Rough figures, taken from calculations and perturbed at random.

For a system consisting of the Si_{Zr}-Ti_{Zr} complex in baddeleyite (O₂Zr), the approximate HSE06 binding energy (positive if they attract) (between neutral defects) is 0.2 eV.
Estimated binding energy (positive if they attract) (between neutral defects) for the O_{As}-Si_{As} complex in zincblende AsGa (F-43m) (approximate HSE06): 1.7 eV.
According to approximate HSE06, the binding energy (positive if they attract) (between neutral defects) for the Zr_{La}-Oᵢ complex in hexagonal La₂O₃ (remark: a level of Zr_La(0) may be missing) equals about 2.57 eV.
System: the F_{O}-Ti_{Mg} complex in rocksalt MgO; functional: approximate HSE06; binding energy (positive if they attract) (between neutral defects): about 0.34 eV.
According to approximate HSE06, the binding energy (positive if they attract) (between neutral defects) for the Si_{Ge}-Oᵢ complex in diamond-cubic Ge equals 1.06 eV.
Turning to the As_{Ge}-F_{O} complex in rutile GeO₂, the approximate HSE06 binding energy (positive if they attract) (between neutral defects) amounts to about 1.8 eV.
What does approximate HSE06 give for the binding energy (positive if they attract) (between neutral defects) of the C_{O}-Ga_{In} complex in cubic In₂O₃? about 1.12 eV.
Within approximate HSE06, the binding energy (positive if they attract) (between neutral defects) for F on S's site next to a vacancy of S in 2H-MoS2 (P63/mmc) comes to 0.49 eV.
Based on approximate HSE06, the binding energy (positive if they attract) (between neutral defects) for P on C's site next to interstitial C in 4H-SiC (P63mc) (remark: P_C–C_i(0) is lower with its parts further apart) is estimated at 0.85 eV.
